At the ML-DFT (r2SCAN) level, the rhodium platinum germanide RhPtGe [Pmma, no. 51] shows a ΔE$_f$ of -0.45 eV per atom.